{"compound": "Ag(001) on an YTaO₄(1̄11) substrate", "method": "ML-r²SCAN+rVV10", "remark": "this method failed a lab check", "wetting angle [deg]": 121}
{"compound": "CoAl(110) on TaN-ended TaN(0001) (ε-TaN structure)", "method": "ML-r²SCAN+rVV10", "remark": "this method failed a lab check", "wetting angle [deg]": 89}